Machine-learning estimates, not calculations

crystal & functional & remark & work of separation W$_{sep}$ [J/m²] \\
\hline
film of P$\bar{3}$m1 PdTe$_{2}$ (0001) on P$\bar{3}$m1 Mg$_{3}$Sb$_{2}$ (0001) & estimated r²SCAN+rVV10 & this method failed a lab check: work of separation & 0.69 \\
film of C2/c NdNbO$_{4}$ (010) on P6$_{3}$/mmc MoTe$_{2}$ (0001) & estimated r²SCAN+rVV10 & - & 0.3 \\
film of I4/mmm VNi$_{3}$ (112) on Fddd TiGe$_{2}$ (010) & estimated r²SCAN+rVV10 & - & 3.55 \\
I-42m V3S(110) on I41md TaP(101) & estimated r²SCAN+rVV10 & - & 3.13 \\
Pnma HfSi(210) on Pcca BiGaO3(001) & estimated r²SCAN+rVV10 & this method failed a lab check: work of separation & 1.41 \\
film of Fd$\bar{3}$m LaNi$_{2}$ (111) on I$\bar{4}$2m Cu$_{2}$CdSnTe$_{4}$ (001) & estimated r²SCAN+rVV10 & this method failed a lab check: work of separation & 2.09 \\
film of R$\bar{3}$m NaRhO$_{2}$ (10$\bar{1}$4) on Fm$\bar{3}$m ScN (100) & estimated r²SCAN+rVV10 & - & 3.03 \\
P4/mbm Nb3B2(111) on P-3m1 La2O3(0001) & estimated r²SCAN+rVV10 & this method failed a lab check: work of separation & 1.84 \\
film of I4/mmm Hf$_{3}$Te$_{2}$ (001) on Cmcm ZrSi$_{2}$ (021) & estimated r²SCAN+rVV10 & - & 0.46 \\
film of Pm$\bar{3}$m ScAl$_{3}$ (110) on Imm2 Cu$_{2}$GeTe$_{3}$ (010) & estimated r²SCAN+rVV10 & - & 1.59 \\
Pm-3m TbHg(111) on I4/mmm ZrH2(101) & estimated r²SCAN+rVV10 & - & 2.04 \\
AgMg (110)–HfO$_{2}$ (100) (polar orthorhombic hafnia structure) interface & estimated r²SCAN+rVV10 & this method failed a lab check: a work of adhesion's change between two substrates & 1.02 \\